Machine-learning estimates, not calculations

Compound  Theory  Remark  Work of separation W_sep [J/m^2]
I-42d AgInSe2(101) on Pnma La2TiO5(001)  estimated r²SCAN+rVV10  -  0.87
Cmce P(010) on I41/amd HfSiO4(101)  estimated r²SCAN+rVV10  -  0.57
L21 Co₂FeAl (110)/hexagonal BaAg₅ (0001)  estimated r²SCAN+rVV10  -  2.47
P63/mmc Ho(10-11) on Pm-3m CsAu(110)  estimated r²SCAN+rVV10  this method failed a lab check: work of separation  1.19
tetragonal LaOF (100)/tetragonal HgCdTe₂ (100) [zincblende (110)]  estimated r²SCAN+rVV10  -  0.44
cubic CrN (100)/tetragonal BaTiO₃ (110)  estimated r²SCAN+rVV10  -  1.34
cubic BeS (110)/cubic Xe (111)  estimated r²SCAN+rVV10  -  0.13
α-Pt₂Si (101)/rhombohedral KSmS₂ (0001)  estimated r²SCAN+rVV10  this method failed a lab check: work of separation  0.45
I4/mmm WSi2(001) on Cmcm CaTi2O4(001)  estimated r²SCAN+rVV10  -  2.17
rock-salt KF (100)/cubic Rb₂PbCl₆ (111)  estimated r²SCAN+rVV10  -  0.26
Imm2 Cu2SnTe3(010) on R-3m RbTmS2(10-14)  estimated r²SCAN+rVV10  this method failed a lab check: work of separation  0.44
cubic Fe (100)/oP₁₀-CrB₄ (101)  estimated r²SCAN+rVV10  -  4.23
P-3m1 MgI2(0001) on Pnma ThS2(001)  estimated r²SCAN+rVV10  -  0.34
F-43m GaP(110) on Fm-3m Mg2Ge(110)  estimated r²SCAN+rVV10  -  1.1
cubic MgAg (110)/cubic CdS (110)  estimated r²SCAN+rVV10  this method failed a lab check: work of separation  1.15
cubic HfW₂ (111)/tetragonal InGaSb₂ (001) [zincblende (100)]  estimated r²SCAN+rVV10  this method failed a lab check: work of separation  3.52
Pm-3m ZrRh3(100) on Fm-3m Ir(111)  estimated r²SCAN+rVV10  -  5.07
α-Pt₂Si (101)/B2 ErMg (110)  estimated r²SCAN+rVV10  -  3.54
Pm-3m YbIn(100) on Pmn21 Cu2HgSiS4(010)  estimated r²SCAN+rVV10  this method failed a lab check: work of separation  1.71
cubic GaSb (110)/cubic BN (110)  estimated r²SCAN+rVV10  -  0.31
tetragonal W₅Si₃ (101)/L12 NbRh₃ (111)  estimated r²SCAN+rVV10  -  4.99
hexagonal Zn (0001)/cubic MgAg (100)  estimated r²SCAN+rVV10  -  1.59
C2/m NbAs2(20-1) on P4/mmm MnPt(110)  estimated r²SCAN+rVV10  -  2.69
orthorhombic BaTiO₃ (100)/orthorhombic SiS₂ (110)  estimated r²SCAN+rVV10  -  0.38
cubic YP (100)/hexagonal Hf (101̄1)  estimated r²SCAN+rVV10  -  2.35
orthorhombic Nb₃B₄ (101)/cubic VN (100)  estimated r²SCAN+rVV10  -  2.67
tetragonal HfSiS (001)/cubic Fe₄N (100)  estimated r²SCAN+rVV10  -  2.03
tetragonal TiAlN₂ (001) [rock salt (100)]/orthorhombic KAs (001)  estimated r²SCAN+rVV10  this method failed a lab check: work of separation  0.36
cubic Fe (110)/cubic FeRh (110)  estimated r²SCAN+rVV10  -  4.75
cubic Laves phase ZrW₂ (110)/α-Ti₃SiC₂ (0001)  estimated r²SCAN+rVV10  -  5.47
α-V₃S (101)/cubic BeS (110)  estimated r²SCAN+rVV10  this method failed a lab check: work of separation  1.4
Fddd Ag2SeO4(011) on Amm2 BaTiO3(010)  estimated r²SCAN+rVV10  -  1.32